Surrogate-model predictions

## diamond cubic silicon, Mg(Si)–F(i) pair
ML-estimated HSE06 results
remark: shallow levels aren't counted
E(0/-1) - E_VBM: 0.53 eV

## beta-silicon nitride, Lu(Si)–O(i) pair
ML-estimated HSE06 results
remark: shallow levels aren't counted
E(0/-1) - E_VBM: 1.02 eV

## quartz (silicon dioxide) [P3221, No. 154], Ca(Si)–Cu(i) pair
surrogate HSE06 results
remark: shallow levels aren't counted
E(+1/0) - E_VBM: 2.42 eV

## monoclinic ordered Hf0.5Zr0.5O2 [Pc, No. 7], Be(Hf)–Ge(Zr) pair, alloy with ordered site occupancy
ML-estimated HSE06 results
remark: shallow levels aren't counted
E(0/-2) - E_VBM: 1.42 eV

## wurtzite zinc(II) oxide [P63mc, No. 186], Br(O)–Co(i) pair
ML-HSE06 results
remark: shallow levels aren't counted
E(+3/+2) - E_VBM: 0.71 eV

## hexagonal gallium(III) nitride, Si(Ga)–v(N) pair
ML-HSE06 results
remark: shallow levels aren't counted
E(+2/+1) - E_VBM: 2.43 eV

## h-BN [P63/mmc], interstitial Be next to interstitial O
surrogate HSE06 results
remark: shallow levels aren't counted
E(+1/0) - E_VBM: 2.52 eV

## monoclinic ZrO2 [P21/c], Al on Zr's site next to P on Zr's site
estimated HSE06 results
remark: shallow levels aren't counted
E(0/-2) - E_VBM: 4.33 eV

## cuprite (dicopper oxide), In(Cu)–Li(i) pair
ML-HSE06 results
remark: shallow levels aren't counted
E(+1/0) - E_VBM: 1.76 eV

## monoclinic hafnium dioxide [P21/c, No. 14], Al(Hf)–Na(Hf) pair
ML-estimated HSE06 results
remark: shallow levels aren't counted
E(-1/-2) - E_VBM: 1.17 eV

## 3C-SiC [F-43m], Pt on C's site next to interstitial O
ML-estimated HSE06 results
remark: shallow levels aren't counted
E(+1/0) - E_VBM: 1.27 eV

## monoclinic InGaZnO4 (IGZO) [P2/m, No. 10], Ca(In)–Lu(Zn) pair, alloy with ordered site occupancy
ML-predicted HSE06 results
remark: shallow levels aren't counted
E(+1/0) - E_VBM: 0.18 eV

## β-gallia, Ca(Ga)–Se(O) pair
ML-predicted HSE06 results
remark: shallow levels aren't counted
E(+1/-1) - E_VBM: 2.01 eV

## fluorite calcium fluoride, C(F)–H(i) pair
ML-predicted HSE06 results
remark: shallow levels aren't counted
E(0/-1) - E_VBM: 6.32 eV

## anatase TiO2 [I41/amd], Lu on Ti's site next to Mg on Ti's site
ML-predicted HSE06 results
remark: shallow levels aren't counted
E(0/-1) - E_VBM: 1.08 eV

## hexagonal lanthanum(III) oxide [P-3m1, No. 164], In(La)–v(La) pair
surrogate HSE06 results
remark: shallow levels aren't counted
E(-1/-3) - E_VBM: 1.66 eV

## zinc blende gallium(III) arsenide, F(As)–Hf(Ga) pair
ML-estimated HSE06 results
remark: shallow levels aren't counted
E(+1/-1) - E_VBM: 0.91 eV

## cubic MgO (magnesia) [Fm-3m, No. 225], Fe(Mg)–Hf(Mg) pair
estimated HSE06 results
remark: shallow levels aren't counted
E(0/-1) - E_VBM: 6.07 eV

## 2H-molybdenum(IV) sulfide, Re(Mo)–Ti(Mo) pair
ML-HSE06 results
remark: shallow levels aren't counted
E(0/-1) - E_VBM: 0.21 eV

## tetragonal HfSiO4 (hafnium orthosilicate) [I41/amd, No. 141], F(O)–Na(Si) pair
estimated HSE06 results
remark: shallow levels aren't counted
E(0/-1) - E_VBM: 2.08 eV

## zinc-blende GaP [F-43m], F on P's site next to Ge on Ga's site
estimated HSE06 results
remark: shallow levels aren't counted
E(+3/+2) - E_VBM: 0.23 eV

## antiferrodistortive strontium titanium oxide, Fe(Ti)–F(i) pair
ML-predicted HSE06 results
remark: shallow levels aren't counted
E(+1/0) - E_VBM: 0.73 eV

## α-aluminium oxide, Sr(Al)–Cu(i) pair
ML-predicted HSE06 results
remark: shallow levels aren't counted
E(0/-2) - E_VBM: 7.43 eV

## rhombohedral lanthanum aluminum oxide, Ta(La)–Li(i) pair
surrogate HSE06 results
remark: shallow levels aren't counted
E(+1/0) - E_VBM: 4.86 eV